Within ML-r2SCAN+rVV10, amorphous Si47Mg40Al13 oxide (remark: a learned potential made the glass) is found to have an E_form of -3.02 eV/atom.
Within ML-r2SCAN+rVV10, a neutral Mn vacancy in La2MnInSe5 (space group Cmc21) (Mn-rich) is found to have a ΔE_f of 1.20 eV.
Within ML-r2SCAN and HSE06, NiGeN2 (space group #194) is found to have a clamped-ion dielectric permittivity ε(∞) of 7.41.
Within an ML model of a learned potential, melt-quenched amorphous Si0.73Mg0.27O1.237N0.329 is found to have a ρ_mass of 2.59 g/cc.
gallium nitride covered by a-Tl2O3 was studied in ML-r2SCAN with hybrid band edges (remark: a learned potential made the glass; this method failed a lab check), where its conduction-band edge of Tl2O3 above that of GaN equals -0.25 eV.
Within ML-hybrid DFT (HSE06), amorphous Co66Al26Ta8 oxide (remark: a learned potential made the glass) is found to have a predicted bandgap energy with band tails included of 4.14 eV.
The (010) face of SmBSe3 (space group #33) (from the bulk band edges) was studied in ML-hybrid DFT (HSE06) (remark: 4f levels left out), where its ionization potential (IP) equals 6.43 eV.
Within ML-r2SCAN+D4, the (0001) face of CuGe2Se4 (space group #166) is found to have an E_vac − E_F of 5.18 eV.